- In5RhY [P4/mmm]: ML-DFT-r2SCAN C33 133 GPa
- ordered Ba0.5Sr0.5O [R-3m], platinum interstitial: ML-r2SCAN, against HSE06's band edges depth of the deepest CTL from the closest band edge 1.65 eV
- kesterite SnBeCu2Se4, nickel interstitial: ML-r2SCAN, against HSE06's band edges depth of the deepest CTL from the closest band edge 0.385 eV
- BeAgPO4 [P4/mmm]: ML-DFT-r2SCAN phonon free energy at 100 K 90.6 meV/atom